Estimated by a model fitted to DFT

With ML-HSE06 hybrid DFT, we obtain for Si on Ga's site next to interstitial Be in beta-Ga2O3 (C2/m) (remark: shallow levels aren't counted) a transition level above valence band (+3/+1) of 3.75 eV.

With estimated HSE06 hybrid DFT, we obtain for the Fe$_\text{Hf}$–Ta$_\text{Zr}$ center in ordered Hf$_{0.5}$Zr$_{0.5}$O$_2$ (Pc, No. 7) (ordered alloy structure) (remark: shallow levels aren't counted) a transition level above valence band (+2/+1) of 0.61 eV.

Calculations on the Ge$_\text{Al}$–Se$_\text{O}$ center in α-Al$_2$O$_3$ with estimated HSE06 hybrid DFT (remark: shallow levels aren't counted) yield a transition level above valence band (+2/+1) of 1.2 eV.

Calculations on the V$_\text{Ge}$–Be$_\text{i}$ center in zinc-blende Si$_{0.5}$Ge$_{0.5}$ (F$\bar{4}$3m, No. 216) (ordered alloy structure) with ML-estimated HSE06 hybrid DFT (remark: shallow levels aren't counted) yield a transition level above valence band (+1/0) of 0.01 eV.

Calculations on the Mg$_\text{Si}$–Re$_\text{Si}$ center in α-quartz O$_2$Si with surrogate HSE06 hybrid DFT (remark: shallow levels aren't counted) yield a transition level above valence band (+1/0) of 2.1 eV.

Calculations on the P$_\text{In}$–Be$_\text{i}$ center in bixbyite In$_2$O$_3$ (Ia$\bar{3}$, No. 206) with ML-HSE06 hybrid DFT (remark: shallow levels aren't counted) yield a transition level above valence band (+4/+2) of 1.65 eV.

Calculations on Sn on Zr's site next to Y on Zr's site in monoclinic ZrO2 (P21/c) with ML-estimated HSE06 hybrid DFT (remark: shallow levels aren't counted) yield a transition level above valence band (+1/0) of 0.36 eV.

With estimated HSE06 hybrid DFT, we obtain for the Ga$_\text{Al}$–Sr$_\text{Al}$ center in w-AlN (remark: shallow levels aren't counted) a transition level above valence band (0/-1) of 1.28 eV.

Calculations on the In$_\text{Mo}$–H$_\text{i}$ center in 2H-MoS$_2$ (P6$_3$/mmc, No. 194) with estimated HSE06 hybrid DFT (remark: shallow levels aren't counted) yield a transition level above valence band (0/-1) of 0.03 eV.

With ML-estimated HSE06 hybrid DFT, we obtain for Ca on Ti's site next to Y on Ti's site in anatase TiO2 (I41/amd) (remark: shallow levels aren't counted) a transition level above valence band (0/-1) of 1.06 eV.

Calculations on the Se$_\text{O}$–Li$_\text{i}$ center in m-HfO$_2$ with ML-estimated HSE06 hybrid DFT (remark: shallow levels aren't counted) yield a transition level above valence band (+5/+3) of 0.99 eV.

With ML-estimated HSE06 hybrid DFT, we obtain for the Al$_\text{Si}$–Mn$_\text{i}$ center in diamond cubic Si (remark: shallow levels aren't counted) a transition level above valence band (+1/0) of 0.88 eV.

With ML-estimated HSE06 hybrid DFT, we obtain for the Hf$_\text{Ga}$–Cr$_\text{i}$ center in zinc-blende AsGa (remark: shallow levels aren't counted) a transition level above valence band (+2/+1) of 0.59 eV.

Calculations on the Li$_\text{Mg}$–Te$_\text{O}$ center in B1 MgO with ML-HSE06 hybrid DFT (remark: shallow levels aren't counted) yield a transition level above valence band (0/-1) of 2.31 eV.

Calculations on the Br$_\text{C}$–In$_\text{C}$ center in 4H-CSi with estimated HSE06 hybrid DFT (remark: shallow levels aren't counted) yield a transition level above valence band (+4/+3) of 0.02 eV.

Calculations on the Ge$_\text{Sc}$–In$_\text{Sc}$ center in C-type O$_3$Sc$_2$ with ML-estimated HSE06 hybrid DFT (remark: shallow levels aren't counted) yield a transition level above valence band (+2/+1) of 0.15 eV.

With ML-estimated HSE06 hybrid DFT, we obtain for the B$_\text{C}$–H$_\text{i}$ center in diamond (C) (remark: shallow levels aren't counted) a transition level above valence band (0/-1) of 3.82 eV.

Calculations on Na on Ga's site next to interstitial H in wurtzite GaN (P63mc) with surrogate HSE06 hybrid DFT (remark: shallow levels aren't counted) yield a transition level above valence band (0/-1) of 0.65 eV.

Calculations on N on S's site next to Ti on W's site in 2H-WS2 (P63/mmc) with surrogate HSE06 hybrid DFT (remark: shallow levels aren't counted) yield a transition level above valence band (-2/-3) of 1.41 eV.

With estimated HSE06 hybrid DFT, we obtain for the C$_\text{i}$–Na$_\text{i}$ center in alpha-BeO (remark: shallow levels aren't counted) a transition level above valence band (-1/-3) of 9.38 eV.